Output of a DFT surrogate for known or invented materials.

ML-HSE06 run on ordered Ga0.25In0.75P in P-43m, cubic, P_In center (remark: further charges may be stable) finished: transition level above valence band (+1/0) = 1.20 eV
ML-r2SCAN with HSE06 band edges run on Y2ZnS4 in Pnma, orthorhombic, Pd_Y center (remark: further charges may be stable) finished: transition level above valence band (+1/0) = 0.83 eV
ML-r2SCAN with HSE06 band edges run on zinc(II) oxide (ZnO) in F-43m, cubic, Fe_Zn center (remark: further charges may be stable) finished: transition level above valence band (+1/0) = 2.15 eV
ML-r2SCAN with HSE06 band edges run on SrCN2 in Pnma, N vacancy (remark: further charges may be stable) finished: transition level above valence band (+1/0) = 3.74 eV
ML-r2SCAN with HSE06 band edges run on lanthanum sesquisulfide (La2S3) in C2/m, monoclinic, Vac_S center (remark: further charges may be stable) finished: transition level above valence band (+1/0) = 2.55 eV
ML-HSE06 run on calcium trisulfide (CaS3) in P-42_1m, tetragonal, As_S center (remark: further charges may be stable) finished: transition level above valence band (+1/0) = 0.60 eV
ML-r2SCAN with HSE06 band edges run on Zn2Ge2As3P in C2, monoclinic, Ba_Zn center (remark: further charges may be stable) finished: transition level above valence band (+1/0) = 0.13 eV
ML-r2SCAN+rVV10 with HSE06 band edges run on LiBiCuSbS4 in Pmn2_1, orthorhombic, F_S center (remark: further charges may be stable) finished: transition level above valence band (+1/0) = 1.29 eV
ML-r2SCAN with HSE06 band edges run on ZnAl2GeN4 in I-42m, V on Zn's site (remark: further charges may be stable) finished: transition level above valence band (+1/0) = 3.34 eV
ML-HSE06 run on ordered In1.75Ga0.25O3 in C2/c, monoclinic, Si_Ga center (remark: further charges may be stable) finished: transition level above valence band (+1/0) = 2.68 eV
ML-HSE06 run on BaSr2MgSi2O8 in P-3m1, trigonal, N_O center (remark: further charges may be stable) finished: transition level above valence band (+1/0) = 1.24 eV
ML-r2SCAN+rVV10 with HSE06 band edges run on Ba2GaBSe5 in Cmc21, I on Se's site (remark: further charges may be stable) finished: transition level above valence band (+1/0) = 1.88 eV
ML-HSE06 run on barium orthostannate (Ba2SnO4) in I4/mmm, tetragonal, Vac_O center (remark: further charges may be stable) finished: transition level above valence band (+1/0) = 2.76 eV
ML-HSE06 run on NaCuTiS3 in Pnma, interstitial H (remark: further charges may be stable) finished: transition level above valence band (+1/0) = 0.77 eV
ML-r2SCAN with HSE06 band edges run on 2H delafossite silver aluminum oxide, Sr_Ag center (remark: further charges may be stable) finished: transition level above valence band (+1/0) = 2.75 eV
ML-HSE06 run on ordered Rb1.5K0.5S in P-4m2, tetragonal, S_Rb center (remark: further charges may be stable) finished: transition level above valence band (+1/0) = 0.88 eV
ML-r2SCAN with HSE06 band edges run on LaZnPO in P4/nmm, tetragonal, C_P center (remark: further charges may be stable) finished: transition level above valence band (+1/0) = 0.15 eV
ML-r2SCAN+rVV10 with HSE06 band edges run on K5AuN2 in P6_3/mmc, hexagonal, K_i center (remark: further charges may be stable) finished: transition level above valence band (+1/0) = 1.18 eV
ML-r2SCAN+rVV10 with HSE06 band edges run on lead monoxide (PbO) in P4/nmm, tetragonal, Li_i center (remark: further charges may be stable) finished: transition level above valence band (+1/0) = 1.91 eV
ML-r2SCAN with HSE06 band edges run on Cu2In2SeS3 in C2, Mg on Cu's site (remark: further charges may be stable) finished: transition level above valence band (+1/0) = 1.06 eV
ML-HSE06 run on Zn7P10 in Fdd2, orthorhombic, S_P center (remark: further charges may be stable) finished: transition level above valence band (+1/0) = 2.10 eV
ML-r2SCAN with HSE06 band edges run on titanite-type CaAlSiO4F, P_Si center (remark: further charges may be stable) finished: transition level above valence band (+1/0) = 5.97 eV
ML-HSE06 run on Ni2ZrO4 in P4_1, tetragonal, F_O center (remark: further charges may be stable) finished: transition level above valence band (+1/0) = 3.37 eV
ML-HSE06 run on Cu2CdSiTeSe3 in Cm, monoclinic, I_Te center (remark: further charges may be stable) finished: transition level above valence band (+1/0) = 1.33 eV
ML-r2SCAN+rVV10 with HSE06 band edges run on MgAl2Te4 in I-4, tetragonal, Te_Mg center (remark: further charges may be stable) finished: transition level above valence band (+1/0) = 0.74 eV
ML-r2SCAN+rVV10 with HSE06 band edges run on Cd3BeSe4 in P-43m, cubic, In_Cd center (remark: further charges may be stable) finished: transition level above valence band (+1/0) = 2.08 eV
ML-HSE06 run on Cu2CdSnSe2S2 in C2, monoclinic, Sb_Sn center (remark: further charges may be stable) finished: transition level above valence band (+1/0) = 0.66 eV
ML-r2SCAN+rVV10 with HSE06 band edges run on Ta2S9 in P-1, Cl on S's site (remark: further charges may be stable) finished: transition level above valence band (+1/0) = 0.12 eV
ML-HSE06 run on BN in F-43m, C on N's site (remark: further charges may be stable) finished: transition level above valence band (+1/0) = 0.17 eV
ML-r2SCAN with HSE06 band edges run on La2SO6 in Pmn2_1, orthorhombic, O_i center (remark: further charges may be stable) finished: transition level above valence band (+1/0) = 1.14 eV
ML-r2SCAN with HSE06 band edges run on CoTe4Mo2P3 in R3, rhombohedral, Vac_P center (remark: further charges may be stable) finished: transition level above valence band (+1/0) = 0.44 eV
ML-r2SCAN with HSE06 band edges run on tetragonal potassium tetrahydroborate, Sr_K center (remark: further charges may be stable) finished: transition level above valence band (+1/0) = 6.45 eV